Ca1 Ge1 O1 (space group #129); ML-r2SCAN; estimated band gap E_g 0.00 eV
amorphous Sm0.9Al0.1O1.09N0.27 on a Si3Ge substrate; ML-r2SCAN with hybrid band edges (remark: a learned potential made the glass; this method failed a lab check; 4f levels left out); conduction band discontinuity (insulator minus the semiconductor) 1.43 eV
antifluorite lithium oxide; ML-r2SCAN0 (remark: without LO-TO splitting); highest phonon wavenumber at q = 0 (without LO–TO splitting) 550 cm^-1
tetragonal Pd4Se (100)/NaCl-type NaI (100) stack; ML-r2SCAN+rVV10 with HSE06 band edges (remark: this method failed a lab check); barrier height Φ_Bn 1.95 eV
Ti (space group Im-3m), dilute V solute; ML-r2SCAN; solution energy referenced to the solute's elemental chemical potential 0.28 eV
(100)-oriented B1 Ba1 Ga1 O4 surface (space group #62); ML-r2SCAN; ionization energy 4.74 eV
O9 Si2 Sr3 Ti1 (space group #2); ML-HSE06; electronic part of the relative permittivity (ε_el) 3.09
half-Heusler ZrNiSb, point defect V_Zr^×, in the zirconium-rich limit; ML-PBEsol; formation enthalpy -0.04 eV